Calculated results with some random noise added

alpha-quartz silicon(IV) oxide [P3_221], complex formed by a H interstitial and a Mg substitutional on Si (H_i–Mg_Si)
functional: approximate HSE06
remark: the host may rearrange around Mg_Si(0)
E_bind (positive if bound) for neutral pair from neutral constituents: 5.83 eV

c-elemental silicon, complex formed by a Si self-interstitial and Al at a substitutional site (Si_i–Al_Si)
functional: approximate HSE06
remark: Al_Si–Si_i(+2) has rearranged away from the named sites
E_bind (positive if bound) for p-type limit, EF = Ev: 2.19 eV